{"compound": "Sr2PrSeO6", "space_group": "P21/c", "method": "ML-hybrid DFT (HSE06)", "remark": "4f levels left out", "predicted bandgap [eV]": 1.23}